Surrogate-model predictions

At the surrogate hybrid DFT (HSE06) level, a defect pair of Cl at the O position and a H interstitial in α-quartz GeO2 [No. 152] (remark: shallow levels aren't counted) shows a trap level Et − Ev (2+/0) of 3.66 eV.
At the surrogate hybrid DFT (HSE06) level, As on C's site next to interstitial Na in C [Fd-3m] (remark: shallow levels aren't counted) shows a trap level Et − Ev (2+/+) of 3.44 eV.
According to estimated hybrid DFT (HSE06), a defect pair of Fe at the Hf position and Zn at the Zr position in ordered Hf0.5Zr0.5O2 [No. 7] (alloy with ordered site occupancy) (remark: shallow levels aren't counted) has a trap level Et − Ev (-/2-) of 1.29 eV.
At the ML-predicted hybrid DFT (HSE06) level, a defect pair of Nb at the Si position and a Si self-interstitial in zinc blende Si0.5Ge0.5 (alloy with ordered site occupancy) (remark: shallow levels aren't counted) shows a trap level Et − Ev (+/0) of 0.71 eV.